A fitted model's guesses for possibly hypothetical materials:

We ran ML-r2SCAN+rVV10 on AgLa2RbS4 (space group #63) and found that its hole mass is 1.49 m_e.

When the junction between PbSnxTi1−xO3 (x = 0.5) and KxAg1−xSbO3 (x = 0.5), coherently strained to (001)-oriented AgNbO3 is calculated with an ML model of a dielectric-dependent hybrid+SOC (remark: this method failed a lab check), the electron barrier from the first layer into the second is -2.50 eV.

When the junction between AlAs and AlxGa1−xAs (x = 0.8125), coherently strained to (001)-oriented InP is calculated with ML-HSE06+SOC (remark: this method failed a lab check), the hole barrier from the first layer into the second is -0.11 eV.

We ran ML-HSE06+SOC on the junction between InxAl1−xP (x = 0.8125) and InxGa1−xP (x = 0.5625), coherently strained to (110)-oriented Si0.53125Ge0.46875 (remark: this method failed a lab check) and found that its hole barrier from the first layer into the second is 0.02 eV.

We ran ML-DFT (r2SCAN) on a neutral vacant carbon site in C3SnZr4 (space group #194) (in the carbon-rich limit) and found that its formation energy is 2.50 eV.

We ran ML-DFT (r2SCAN) on In3TaTi6 (space group #11) and found that its formation energy is -0.17 eV/atom.

When K0.5Ag0.5Ta0.75Nb0.25O3/PbZrO3 on Ba0.5Sr0.5ZrO3(001) is calculated with an ML model of a dielectric-dependent hybrid+SOC (remark: this method failed a lab check), the electron barrier from the first layer into the second is 0.80 eV.

We ran ML-DFT (r2SCAN) on ThHf2O6 (space group P41212) and found that its static dielectric constant is 23.1.

When an IrSi/O-terminated diamond(100) Schottky junction is calculated with ML-r2SCAN with HSE06 band edges (remark: this method failed a lab check), the electron barrier is 3.17 eV.

When dilute-limit Sn incorporation in β-wolfram is calculated with ML-DFT (r2SCAN), the heat of solution from its element is 1.64 eV.

We ran ML-DFT (PBEsol) on NiSc3Sn4Tc2 (space group #194) and found that its resistivity at 300 K is 86 μΩ cm.

We ran ML-r2SCAN+rVV10 with HSE06 band edges on the Nb(110)/phosphorene monolayer contact (remark: this method failed a lab check) and found that its electron barrier is 0.60 eV.

We ran ML-r2SCAN+rVV10 on GeMnS4 (space group #12) and found that its shear modulus is 26.2 GPa.

We ran ML-DFT (r2SCAN) on a film of SbSr on a-ZrO2 (remark: a learned potential made the glass; this method failed a lab check) and found that its effective work function is 3.65 eV.

We ran ML-r2SCAN+rVV10 with HSE06 band edges on the WSi2(110)/MoS2 monolayer contact (remark: this method failed a lab check) and found that its electron barrier is 0.50 eV.

We ran ML-DFT (r2SCAN) on a film of crystalline HfMoC2 on a-HfO2, with 7 interfacial O atoms per nm² (remark: a learned potential made the glass; this method failed a lab check) and found that its effective work function is 4.10 eV.

When crystalline Mo3Be on amorphous HfO2 with 4.5 O/nm² between them is calculated with ML-DFT (r2SCAN) (remark: a learned potential made the glass; this method failed a lab check), the effective work function is 4.30 eV.

We ran ML-DFT (r2SCAN) on the (102) surface of SmNbAlCrRh3 (space group Pnma) and found that its surface energy is 1.91 J/m2.

We ran ML-r2SCAN+rVV10 on RbCeSeS (space group R3m) and found that its electron effective mass is 12.0 m_e.

When amorphous Ge–As–Se (17 at.% Ge, 19 at.% As and 64 at.% Se) is calculated with ML-DFT (r2SCAN) (remark: a learned potential made the glass), the static dielectric constant is 9.0.

When CoVO4 (space group I41md) is calculated with ML-r2SCAN+U, the static dielectric constant is 75.

We ran ML-r2SCAN+rVV10 on Pd5Al4 (space group C2/m) and found that its formation energy is -0.83 eV/atom.

When the (021) ErFSi surface (space group #63) is calculated with ML-DFT (r2SCAN), the surface energy is 0.77 J/m2.

When dilute-limit Si incorporation in Sb (elemental antimony) (space group #166) is calculated with ML-r2SCAN+rVV10, the heat of solution from its element is 0.69 eV.

We ran ML-DFT (PBEsol) on CoPo2 (space group P-3m1) and found that its resistivity at 300 K is 27.4 μΩ cm.

We ran ML-r2SCAN+rVV10 on amorphous Hf0.59Y0.21Al0.2Ox (remark: a learned potential made the glass) and found that its Young's modulus is 142 GPa.

When amorphous Mo–Ni (66 at.% Mo and 34 at.% Ni) is calculated with ML-DFT (r2SCAN) (remark: a learned potential made the glass), the density is 9.87 g/cm³.

We ran ML-DFT (r2SCAN) on Pt2Rh9Ru (space group #123) and found that its bulk modulus is 287 GPa.

We ran ML-DFT (r2SCAN) on the (01-1) surface of Mn3ZnAg2Sb6Se6F17 (space group P-1) and found that its ionization potential is 5.21 eV.

We ran ML-DFT (r2SCAN) on the (20-21) CuGeTa surface (space group #189) and found that its work function is 4.49 eV.

We ran ML-hybrid DFT (HSE06) on a silicon substitutional on phosphorus in P3Sr (space group #12) (remark: further charges may be stable) and found that its transition level above valence band (+1/0) is 0.07 eV.